crystal, space group, theory, onset of direct absorption at 1 per μm [eV]
triclinic C4H8MoN2O8S, "P-1, #2", ML-r²SCAN+rVV10 shifted to the HSE06 gap, 3.82